Bi(NdO<sub>2</sub>)<sub>3</sub> is described by an ML-estimated hardness H of 3.00 GPa.
RbPt is described by an ML-estimated hardness H of 1.89 GPa.